# Values estimated by a neural network for known or invented materials (not calculations)

Crystal  Symmetry  System  Method  Result
IrRu3Si4(100) surface  Im-3m  -  an ML model of the study of adsorption in HSE06+D4 (starting from r2SCAN's structures)  adsorption energy of NH3 by HSE06+D4 -1.1 eV
SnAu5Ti(001) surface  P4/mmm  -  an ML model of the study of adsorption in HSE06+D4 (starting from r2SCAN's structures)  adsorption energy of CO by HSE06+D4 -0.5 eV
Bi4InSbTe9(10-1) surface  P-1  -  ML-r2SCAN meta-GGA  adsorption energy of H by r2SCAN 0.6 eV
AuCu4(0001) surface  R-3m  -  an ML model of the study of adsorption in HSE06+D4 (starting from r2SCAN's structures)  adsorption energy of H by HSE06+D4 0.0 eV
ReGaSi  P4/nmm  (001) surface  an ML model of the study of adsorption in HSE06+D4 (starting from r2SCAN's structures)  adsorption energy of H by HSE06+D4 -0.6 eV
Li5Ge3  P63/mcm  (10-12) surface  ML-BEEF-vdW, on RPBE's structures  adsorption energy of O by BEEF-vdW -1.5 eV
GaZn4Ag2(101) surface  C2/m  -  an ML model of the study of adsorption in HSE06 (starting from r2SCAN's structures)  adsorption energy of H by HSE06 0.2 eV
Rh9Y2Sr(11-23) surface  R-3m  -  ML-RPBE  adsorption energy of H by RPBE -0.7 eV
NbRh2Au  I4/mmm  (112) surface  ML-r2SCAN meta-GGA  adsorption energy of N by r2SCAN -0.6 eV
Cu12Ni5Sr2(0001) surface  R-3m  -  ML-r2SCAN meta-GGA  adsorption energy of O by r2SCAN -0.6 eV
NaCl-type scandium(II) oxide(100) surface  -  -  ML-RPBE  adsorption energy of N by RPBE -2.3 eV
Al2Os3Sb5(100) surface  I-43m  -  ML-r2SCAN meta-GGA  adsorption energy of H by r2SCAN -0.7 eV
PdZr9Hf3C6(201) surface  P4/m  -  ML-RPBE  adsorption energy of CO by RPBE -3.0 eV
Ag6Au5Bi  Cmmm  (111) surface  ML-r2SCAN meta-GGA  adsorption energy of F by r2SCAN -0.2 eV
Cr4GaN3(11-28) surface  P6_3/mmc  -  an ML model of the study of adsorption in HSE06+D4 (starting from r2SCAN's structures)  adsorption energy of H by HSE06+D4 -0.6 eV
Ti4C3(110) surface  Pm-3m  -  an ML model of the study of adsorption in HSE06+D4 (starting from r2SCAN's structures)  adsorption energy of CO by HSE06+D4 -3.6 eV